Output of a DFT surrogate for known or invented materials (not first-principles results):

With ML-DFT-r2SCAN, we obtain for Y3Si5/AlAs (001) an interface energy per unit area of 0.12 J m-2.
Calculations on Pd5B2/AlGaN2 (10-10) with ML-DFT-r2SCAN yield an interface energy per unit area of 1.52 J m-2.
Calculations on Ni2In/Ge (111) with ML-DFT-r2SCAN yield an interface energy per unit area of -0.08 J m-2.
Calculations on V3Rh/BP (110) with ML-DFT-r2SCAN yield an interface energy per unit area of 1.39 J m-2.
With ML-DFT-r2SCAN, we obtain for ScIr/Si (100), with segregated Se an interface energy per unit area of 0.48 J m-2.
Calculations on AuAl2 on GaN(0001) with ML-DFT-r2SCAN yield an interface energy per unit area of 0.76 J m-2.
With ML-DFT-r2SCAN, we obtain for PdZn/In2AsP (110) an interface energy per unit area of 0.81 J m-2.
With ML-DFT-r2SCAN, we obtain for Lu3Si5 on GaSb(110) an interface energy per unit area of 0.24 J m-2.
With ML-DFT-r2SCAN, we obtain for NbIr3/AlN (10-10) an interface energy per unit area of 2.81 J m-2.
With ML-DFT-r2SCAN, we obtain for ReO3/ZnO (0001) an interface energy per unit area of 0.70 J m-2.
With ML-DFT-r2SCAN, we obtain for NbNi3/GaAs (100) an interface energy per unit area of 1.01 J m-2.
With ML-DFT-r2SCAN, we obtain for Pd2Ge/AlN (10-10) an interface energy per unit area of 2.42 J m-2.
Calculations on Nb3Pt on BAs(001) with ML-DFT-r2SCAN yield an interface energy per unit area of 1.07 J m-2.
With ML-DFT-r2SCAN, we obtain for TaPd2/AlAs (001) an interface energy per unit area of 0.72 J m-2.
With ML-DFT-r2SCAN, we obtain for Ni2In3/CdSe (10-10) an interface energy per unit area of 0.64 J m-2.
With ML-DFT-r2SCAN, we obtain for AuIn2 on O-terminated diamond(110) an interface energy per unit area of 1.51 J m-2.
With ML-DFT-r2SCAN, we obtain for Ir/diamond (100) an interface energy per unit area of 4.19 J m-2.
Calculations on TiSb2/β-Ga2O3 (-201) with ML-DFT-r2SCAN yield an interface energy per unit area of -1.71 J m-2.
With ML-DFT-r2SCAN, we obtain for Be on AlAs(110) an interface energy per unit area of 1.86 J m-2.
Calculations on Ta2Co/BAs (001) with ML-DFT-r2SCAN yield an interface energy per unit area of 1.11 J m-2.
With ML-DFT-r2SCAN, we obtain for MoNi4 on InGaP2(001) an interface energy per unit area of -0.05 J m-2.
Calculations on Pt2Ge/O-terminated diamond (100) with ML-DFT-r2SCAN yield an interface energy per unit area of -0.69 J m-2.
Calculations on Yb on N-terminated diamond(110) with ML-DFT-r2SCAN yield an interface energy per unit area of 3.89 J m-2.
Calculations on ScIr on H-terminated diamond(110) with ML-DFT-r2SCAN yield an interface energy per unit area of 0.90 J m-2.